Estimated by a model fitted to DFT

At the ML-HSE06 level, the B_Sc substitutional defect paired with interstitial H at nearest-neighbour distance in cubic Sc2O3 (Ia-3) (remark: shallow levels aren't counted) shows a ε(+2/+1) measured down from the conduction band edge of 5.34 eV.
At the estimated HSE06 level, the 1NN complex of Se substituting for O with substitutional As on the In site in bixbyite In2O3 (Ia-3) (remark: shallow levels aren't counted) shows a +2/0 transition level relative to the CBM (downward) of 0.42 eV.
At the ML-estimated HSE06 level, a N_O substitution next to a Mn atom at an interstitial site in o-HfO2 (Pca21) (remark: shallow levels aren't counted) shows a ε(0/-1) measured down from the conduction band edge of 1.87 eV.
At the estimated HSE06 level, substitutional Te on the N sublattice beside Ag replacing a Si atom in beta-Si3N4 (remark: shallow levels aren't counted) shows a distance of the 0/-1 level below the conduction band of 3.43 eV.
At the ML-HSE06 level, one Ti atom in place of a host Ga atom and As at a site normally held by O on neighbouring sites in β-Ga2O3 (remark: shallow levels aren't counted) shows a distance of the +6/+4 level below the conduction band of 3.35 eV.
According to ML-HSE06, the Nb_La-V_La complex in hexagonal La2O3 (P-3m1) (remark: shallow levels aren't counted) has a CBM-referenced depth of ε(+1/-1) of 3.89 eV.
According to ML-estimated HSE06, the 1NN complex of Ni on the Zr sublattice with Ge at a site normally held by Zr in m-ZrO2 (remark: shallow levels aren't counted) has a charge transition level (-2/-4) below the conduction band minimum of 1.2 eV.
According to ML-predicted HSE06, the nearest-neighbour configuration of Nb at a site normally held by Al and a vacancy on the O sublattice in α-Al2O3 (remark: shallow levels aren't counted) has a charge transition level (+4/+2) below the conduction band minimum of 5.74 eV.
According to ML-HSE06, Ni on Ge's site next to Sn on Ge's site in germanium (remark: shallow levels aren't counted) has a transition level below conduction band (0/-2) of 0.3 eV.
At the ML-HSE06 level, a Li interstitial paired with an extra, interstitial Si atom in silicon (remark: shallow levels aren't counted) shows an energy of the +1/0 transition below the conduction band bottom of 0.54 eV.
According to ML-estimated HSE06, the first-neighbour pair formed by Ag at a site normally held by Sn and interstitial H in rutile SnO2 (P42/mnm) (remark: shallow levels aren't counted) has a transition level below conduction band (+1/0) of 2.32 eV.
At the estimated HSE06 level, the Hf_Zn-P_O pair in wurtzite ZnO (P63mc) (remark: shallow levels aren't counted) shows a distance of the +3/+2 level below the conduction band of 2.38 eV.
According to estimated HSE06, the Ag_Al-Cu_Al complex in zinc-blende AlAs (F-43m) (remark: shallow levels aren't counted) has a CBM-referenced depth of ε(-3/-4) of 0.12 eV.
According to surrogate HSE06, Te on N's site next to interstitial N in wurtzite GaN (remark: shallow levels aren't counted) has a +2/+1 transition level relative to the CBM (downward) of 2 eV.
At the ML-HSE level, Ca on W's site next to interstitial vanadium (V, which isn't a vacancy) in 2H-WS2 (P63/mmc) (remark: shallow levels aren't counted) shows a (+/0) charge transition level below the CBM of 1.41 eV.
At the estimated HSE06 level, the Sc-on-Si substitution as a nearest neighbour of the Be interstitial in α-quartz SiO2 (remark: shallow levels aren't counted) shows a charge transition level (+1/-1) below the conduction band minimum of 1.64 eV.
At the ML-predicted HSE06 level, a nearest-neighbor pair of an extra, interstitial Mn atom and Nb on the Ti site in anatase TiO2 (remark: shallow levels aren't counted) shows a CBM-referenced depth of ε(+3/+2) of 0.99 eV.
According to ML-estimated HSE06, Cu on La's site next to Sn on La's site in rhombohedral LaAlO3 (remark: shallow levels aren't counted) has a distance of the -1/-3 level below the conduction band of 1.3 eV.
At the ML-estimated HSE06 level, N substituting for O in the first coordination shell of Sn substituting for Si in hafnon, HfSiO4 (remark: shallow levels aren't counted) shows a transition level below conduction band (+1/0) of 5.56 eV.
At the ML-predicted HSE06 level, the nearest-neighbour configuration of Te substituting for N and the K interstitial in w-AlN (remark: shallow levels aren't counted) shows a charge transition level (+2/0) below the conduction band minimum of 0.99 eV.
According to estimated HSE06, an extra O atom between lattice sites next to an extra Cr atom between lattice sites in Si2N2O (Cmc21) (remark: shallow levels aren't counted) has a charge transition level (+2/+1) below the conduction band minimum of 5.97 eV.
At the ML-HSE06 level, the Nb_Ga-Si_As complex in ZB GaAs (remark: shallow levels aren't counted) shows a E_C − ε(+1/0) of 0.55 eV.
According to surrogate HSE06, the Co_i defect with substitutional Lu on the Zr site as its nearest neighbour in Hf0.5Zr0.5O2 in hafnia's polar orthorhombic form, with Hf and Zr in alternate (001) planes (remark: shallow levels aren't counted) has a depth of the +1/0 level below the CBM of 2.68 eV.
At the ML-estimated HSE06 level, the B_Zn-Sn_Zn complex in zinc-blende ZnTe (remark: shallow levels aren't counted) shows a CBM-referenced depth of ε(+3/+1) of 1.62 eV.
At the ML-estimated HSE06 level, a nearest-neighbor pair of a vacancy on the C site and Zn replacing a C atom in 3C-SiC (F-43m) (remark: shallow levels aren't counted) shows a +1/0 level below the conduction band minimum of 1.27 eV.
At the ML-HSE06 level, tantalum replacing a silicon atom beside aluminum on the zirconium site in ZrSiO4 (I41/amd) (remark: shallow levels aren't counted) shows a transition level below conduction band (0/-1) of 0.81 eV.
According to surrogate HSE06, an extra Li atom between lattice sites paired with Hf at a site normally held by Ge at nearest-neighbour distance in α-quartz GeO2 (P3121) (remark: shallow levels aren't counted) has a CBM-referenced depth of ε(+1/-1) of 0.66 eV.
At the ML-predicted HSE06 level, one Ti atom in place of a host Zn atom next to Mg substituting for Zn in zinc-blende ZnSe (F-43m) (remark: shallow levels aren't counted) shows a transition level below conduction band (+2/+1) of 1.43 eV.